Formula	Space group	System	Theory	Close anti-site pair energy [eV]
AlHgPS	R3m, #160	Al–Hg antisite pair, charge: 0	ML-DFT-r2SCAN	0.50
Al16Fe7Zr6	Fm-3m, #225	Zr–Al antisite pair, charge: 0	ML-DFT-r2SCAN	1.56
Cu4Al5Ti6TaN8	Pm-3m, #221	Ta–Ti antisite pair, charge: 0	ML-DFT-r2SCAN	-0.28
La6Y4Sn5Bi2As3	Cm	La and As on each other's sites, charge: 0	ML-DFT-r2SCAN	3.85
Al2Cu2O5	Pna21	Cu and Al on each other's sites, charge: 0	ML-DFT-r2SCAN	1.11
Re2W3Ba3Cs2O20	I41/a, #88	W–Re antisite pair, charge: 0	ML-DFT-r2SCAN	1.56
Ga3Tl2Li3K4F18	R-3m, #166	Tl–Ga antisite pair, charge: 0	ML-DFT-r2SCAN	2.25
Cu2CaLa	P63/mmc, #194	Cu–Ca antisite pair, charge: 0	ML-DFT-r2SCAN	1.83